formula & symmetry & system & method & remark & (0/+) thermodynamic transition level above the valence band edge [eV] \\
\hline
BONH2 & P212121 & B on H's site & ML-r2SCAN with HSE06 band edges & further charges may be stable & 2.35 \\
Cu4MoO5 & Cm & interstitial Mo & ML-r2SCAN with HSE06 band edges & further charges may be stable & 1.30 \\
Fe2Mn2O7 & Fd-3m & interstitial manganese (Mn_i) & ML-r2SCAN with HSE06 band edges & further charges may be stable & 2.29 \\
Cu2In2SeS3 & C2 & Cr on Cu's site & ML-r2SCAN with HSE06 band edges & further charges may be stable & 0.89 \\